At the ML-r2SCAN+rVV10 level, La5PSe4 (R-3m) (remark: without LO-TO splitting) shows a top optical phonon of 239 cm-1.